Within ML-r²SCAN+rVV10, Ca(111)/Sn-terminated SrSnO₃(010) (orthorhombic perovskite structure) is found to have a vertical distance across the interface of 1.18 Å.